# Neural-network predictions for known or invented materials (not calculations)

We ran ML-r2SCAN+rVV10 with HSE06 band edges on the PdTe₂/single-layer phosphorene junction (remark: this method failed a lab check) and found that its barrier height ΦBn is 0.79 eV. When Mo₂N(001) [I4₁/amd] grown on Y₆WO₁₂(11-20) [R-3] is calculated with ML-r2SCAN+rVV10 (remark: this method failed a lab check), the work of separation W_sep is 1.30 J/m². When Ag2 Mg1 Te2 (space group P-3m1) is calculated with ML-r2SCAN+rVV10, the bulk modulus B is 55 GPa. When In2 Pt3 Sn1 Y3 (space group Amm2) is calculated with ML-DFT (r2SCAN), the estimated band-gap energy is 0.00 eV. We ran ML-DFT (r2SCAN) on amorphous Al₀.₆₆P₀.₂₃Nb₀.₁₁ (remark: a learned potential made the glass) and found that its formation energy relative to the pure elements is -0.21 eV per atom. We ran an ML model of a dielectric-dependent hybrid+SOC on the K₀.₅Na₀.₅Ta₀.₂₅Nb₀.₇₅O₃/YLuO₃ heterojunction, (001) orientation, at the in-plane lattice constant of K₀.₅Na₀.₅Ta₀.₂₅Nb₀.₇₅O₃ (remark: this method failed a lab check) and found that its band offset VBM(K₀.₅Na₀.₅Ta₀.₂₅Nb₀.₇₅O₃) − VBM(YLuO₃) is -0.38 eV. We ran ML-DFT (r2SCAN) on a neutral La vacancy in LaAl3N4 (space group Cm) (La-rich) and found that its E_form is 5.01 eV. When the (210) surface of Hg4BeTe5 (space group I-4) is calculated with ML-DFT (r2SCAN), the valence band maximum below the vacuum level is 5.18 eV. When Bi2 La1 Rh1 (110) (space group C2/c) is calculated with ML-RPBE, the DFT-RPBE adsorption energy E_ads of H is -0.12 eV. We ran ML-hybrid DFT (HSE06) on Cs4 Cu1 F22 Ta3 (space group P-1) and found that its estimated band-gap energy is 3.92 eV. When Ca3 Cu1 Pt1 Si2 Sr2 (space group I-4m2) is calculated with ML-DFT (r2SCAN), the bulk modulus B is 44.1 GPa. When amorphous Nb0.7Ti0.3O2.35 on 4H-SiC is calculated with ML-r2SCAN with hybrid band edges (remark: a learned potential made the glass; this method failed a lab check), the conduction band discontinuity (Nb₀.₇Ti₀.₃O₂.₃₅ relative to 4H-SiC) is -0.22 eV.